Output of a DFT surrogate for possibly hypothetical materials

* amorphous Sr56Si39Al5 oxide: ML-DFT-r2SCAN (remark: a learned potential made the glass) formation energy -3.19 eV/atom
* RbHf$_{10}$O$_4$N$_8$ (P4/mmm): ML-DFT-r2SCAN predicted bandgap energy 0.00 eV
* Gd$_2$Si$_7$BiPt$_{18}$ (C2): ML-DFT-r2SCAN G 52 GPa
* MgGaRh$_2$ intermetallic (Fm$\bar{3}$m): ML-DFT-r2SCAN ħω_p 6.19 eV
* largely disordered CaTi–amorphous HfO$_2$ interface, with 4.5 interfacial O atoms per nm²: ML-DFT-r2SCAN (remark: a learned potential made the glass; this method failed a lab check) effective work function of the metal on the dielectric 3.36 eV
* Mn$_2$CoPt intermetallic (Pmm2): ML-DFT-r2SCAN G 75 GPa
* Er$_5$Ga$_3$ on an AlN (0001) substrate: ML-DFT-r2SCAN energy per unit interface area 1.20 J m-2
* PbSnO$_3$/LaAl$_x$Sc$_{1-x}$O$_3$ (x = 0.25) heterostructure on a (001) BaSnO$_3$ substrate: an ML model of a dielectric-dependent hybrid + SOC (remark: this method failed a lab check) valence band offset of PbSnO$_3$ with respect to LaAl$_{0.25}$Sc$_{0.75}$O$_3$ 0.45 eV